Estimates for ideal, clean interfaces

ML-estimated r2SCAN+rVV10 gives Pb(001) on a ZnF2(110) substrate (remark: this method failed a lab check: a work of adhesion's change between two substrates) a W_sep of 0.44 J m-2.

ML-estimated r2SCAN+rVV10 gives Xe(100) covered by HgCdO2(010) a W_sep of 0.2 J m-2.

ML-estimated r2SCAN+rVV10 gives I4/mcm Mo5Ge3(100) on P63mc GaN(10-10) (remark: this method failed a lab check: work of separation) a W_sep of 1.68 J m-2.

ML-estimated r2SCAN+rVV10 predicts that YScO3(100) covered by cubic La(111) (remark: this method failed a lab check: work of separation) has a W_sep of 1.71 J m-2.

ML-estimated r2SCAN+rVV10 gives AgGaTe2(110) covered by Mg2Ge(110) a W_sep of 1.38 J m-2.

ML-estimated r2SCAN+rVV10 gives Fm-3m Au(111) on I-42m V3S(110) a W_sep of 2.43 J m-2.

ML-estimated r2SCAN+rVV10 gives ThOTe(001) covered by ZrRu(110) (remark: this method failed a lab check: work of separation) a W_sep of 1.39 J m-2.

ML-estimated r2SCAN+rVV10 gives Ca(111) on a Li2O(111) substrate (remark: this method failed a lab check: a work of adhesion's change between two substrates) a W_sep of 0.36 J m-2.